Estimates, from a fitted model

As for HfSi2Ir2, its ML-estimated highest optical mode frequency is 467 cm⁻¹.
As for NaFe3Cl7, its ML-estimated highest optical mode frequency is 397 cm⁻¹.